Estimates, from a fitted model

compound | ML-estimated fundamental band gap [eV]
Cd₂CoOsO₆ = 0.54
BaMo₀.₀₂Te₀.₉₈O₄ = 3.48
GeO₀.₁Te₀.₉ = 0.65
B₀.₉Ga₀.₁N = 5.29
DySeI (Pmmn) = 2.89
Ca₂Sr₂DyB₃O₁₀ (Cm) = 6.01
K₂Fe₈Se₁₃ = 0.66
Ba0.85Sr0.15SnS2 = 2.22
La₀.₉₇Fe₀.₀₃SF = 2.46
Li2MnGeO4 = 3.94
Rb₅Tb₃SiS₉ = 3.14
AsGaTeO₆ = 4.16
Hf₀.₀₅O₂Zr₀.₉₅ = 5.29
NbCu₃SeS₃ = 2.39
Zn₅MnSe₈ = 2.10
FeAs₁.₃P₀.₇ = 0.20
In0.6Bi1.4Se3 = 0.66
Al₀.₁₃In₀.₈₇As = 0.68
PrZnAs₀.₉₇Lu₀.₀₃O = 1.82
BaBiFe₂O₅ = 1.43
MgNa₂SnSe₄ = 2.30
Li₀.₅₂Cu₁.₄₈ZnSnSe₄ = 1.15
CsZr1.2W0.8O6 (Fd-3m) = 3.57
NaV2S5 = 0.58